Surrogate-model predictions

formula  method  remark  result
yttrium nitride (100) on lead telluride (100)  ML-predicted r2SCAN+rVV10  -  work of interfacial separation 0.6 J m⁻²
R-3m NaErS2(10-11) on Pnma MoO3(100)  ML-predicted r2SCAN+rVV10  -  work of interfacial separation 0.56 J m⁻²
Pm-3n Mo3Ge(100) on Pnma Ni3B(001)  ML-predicted r2SCAN+rVV10  -  work of interfacial separation 4.79 J m⁻²
P6/mmm NbB2(0001) on Immm Ti3B4(001)  ML-predicted r2SCAN+rVV10  -  work of interfacial separation 4.26 J m⁻²
aluminum(111)/Hf-terminated strontium hafnate (010) (orthorhombic perovskite structure) interface  ML-predicted r2SCAN+rVV10  this method failed a lab check: a work of adhesion's change between two substrates  work of separation (WoS) 1.2 J m⁻²
Pm-3m SrMnO3(110) on Fm-3m CdF2(110)  ML-predicted r2SCAN+rVV10  -  work of interfacial separation 1.41 J m⁻²
chromium(111) on strontium chloride (111)  ML-predicted r2SCAN+rVV10  this method failed a lab check: work of separation  work of interfacial separation 0.57 J m⁻²
Fm-3m Co2MnSn(110) on Fm-3m Au(111)  ML-predicted r2SCAN+rVV10  -  work of interfacial separation 2.57 J m⁻²